| Compound | Symmetry | Functional | Onset of direct absorption at 10 per μm [eV] |
|---|---|---|---|
| Cl10Cs4ORu2 | I4/mmm | ML-r2SCAN+rVV10 shifted to the HSE06 gap | 1.90 |
| Br14I2Pb3Ru3 | P3m1 | ML-r2SCAN+rVV10 shifted to the HSE06 gap | 1.69 |
| Ag2MgS4Sn | Pmn2_1 | ML-r2SCAN+rVV10 shifted to the HSE06 gap | 2.99 |
| CsCoC4S4 | I-4 | ML-r2SCAN shifted to the HSE06 gap | 3.48 |
| Ag2F8Sr | I422 | ML-r2SCAN shifted to the HSE06 gap | 4.60 |
| Ge2Mg5N6 | C2/m | ML-r2SCAN shifted to the HSE06 gap | 4.28 |
| Hg3O8Ti3 | P-1 | ML-r2SCAN+U shifted to the HSE06 gap | 3.33 |
| H16N6O2Si14 | Cc | ML-r2SCAN+rVV10 shifted to the HSE06 gap | 4.23 |